Predictions of a model fitted to DFT for real and hypothetical materials:

Task: estimate the ML-DFT (r2SCAN) result for amorphous Fe42Al34Si15Zn9 oxide (remark: a learned potential made the glass).
Answer: dielectric constant κ (static) 9.9

Task: estimate the ML-r2SCAN+rVV10 result for the Cs2HfSnTe4 (111) surface (P2/c, No. 13).
Answer: E_surf 0.28 J m⁻²